## Cu3TaSe2S2 (F-43m), (331) surface plane
ML-r2SCAN results
VBM depth below vacuum: 4.88 eV

## CdMnSe2 (P3m1), (02-21) surface plane
ML-r2SCAN results
VBM depth below vacuum: 5.70 eV

## Ba2AsF7 (C2/c), (111) surface
ML-r2SCAN results
VBM depth below vacuum: 6.92 eV

## TiSnO4 (P-421m), (110) surface plane
ML-r2SCAN results
VBM depth below vacuum: 7.87 eV

## CsK2NaBi2 (Ibam), (010) surface plane
ML-r²SCAN+rVV10 results
VBM depth below vacuum: 2.01 eV

## CaMg2N2 (P-3m1), (10-11) surface
ML-r2SCAN results
VBM depth below vacuum: 3.20 eV

## Sr4Ga2Te2S5 (P4/mbm), (100) surface plane
ML-r2SCAN results
VBM depth below vacuum: 5.16 eV

## Ca4FeTaO8 (Cmmm), (010) surface plane
ML-r2SCAN results
VBM depth below vacuum: 3.90 eV

## Li2Cd7S8 (I-4m2), (100) surface plane
ML-r²SCAN+rVV10 results
VBM depth below vacuum: 6.24 eV

## Ca2Cu2HfS5 (C2/m), (10-1) surface plane
ML-r2SCAN results
VBM depth below vacuum: 4.89 eV

## C4H7ONICl (P-1), (102) surface plane
ML-r2SCAN results
VBM depth below vacuum: 5.96 eV

## La6OsO12 (P1), (010) surface plane
ML-r2SCAN results
VBM depth below vacuum: 3.30 eV

## Be2BPN4 (I-4), (100) surface
ML-r2SCAN results
VBM depth below vacuum: 5.83 eV

## Hf3WN6 (Ia-3), (111) surface plane
ML-r²SCAN+rVV10 results
VBM depth below vacuum: 5.48 eV

## CaSiAs2S6 (P-1), (1-21) surface plane
ML-r2SCAN results
VBM depth below vacuum: 6.00 eV

## Be3NiHgW4S12 (P-1), (010) surface
ML-r²SCAN+rVV10 results
VBM depth below vacuum: 5.22 eV

## AgIn3As2Te2 (Pc), (010) surface plane
ML-r²SCAN+rVV10 results
VBM depth below vacuum: 5.14 eV

## Ag2Ca3O4 (R-3m), (10-17) surface plane
ML-r2SCAN results
VBM depth below vacuum: 4.31 eV

## AgAsO2 (R-3), (10-11) surface plane
ML-r²SCAN+rVV10 results
VBM depth below vacuum: 5.43 eV

## AlN (P63mc), (10-10) surface plane
ML-r²SCAN+rVV10 results
VBM depth below vacuum: 5.69 eV

## Ra2ZrSn(BO3)4 (R-3), (10-14) surface plane
ML-r2SCAN results
VBM depth below vacuum: 5.89 eV

## Cs2CdGeS4 (Pmn21), (010) surface plane
ML-r2SCAN results
VBM depth below vacuum: 4.20 eV

## BaRa7Sn8Se16 (Fd-3m), (100) surface
ML-r²SCAN+rVV10 results
VBM depth below vacuum: 3.95 eV

## CaYCuSeS2 (Cmcm), (021) surface plane
ML-r²SCAN+rVV10 results
VBM depth below vacuum: 5.03 eV

## Rb2Zn2OS2 (C2/m), (001) surface plane
ML-r2SCAN results
VBM depth below vacuum: 3.69 eV

## BaZnSi3P4 (P21/m), (100) surface plane
ML-r²SCAN+rVV10 results
VBM depth below vacuum: 3.17 eV

## K4Sn3Te8 (Ccce), (100) surface plane
ML-r²SCAN+rVV10 results
VBM depth below vacuum: 5.34 eV

## Mg6PN3 (Ia-3), (111) surface
ML-r2SCAN results
VBM depth below vacuum: 3.74 eV

## Mg3CdO4 (P63/mmc), (10-11) surface plane
ML-r²SCAN+rVV10 results
VBM depth below vacuum: 4.87 eV

## AuSeO4 (P-1), (011) surface plane
ML-r²SCAN+rVV10 results
VBM depth below vacuum: 7.61 eV

## CaO2 (Cmcm), (112) surface plane
ML-r2SCAN results
VBM depth below vacuum: 4.24 eV

## LaAgSnTeS4 (P-1), (2-12) surface plane
ML-r2SCAN results
VBM depth below vacuum: 5.32 eV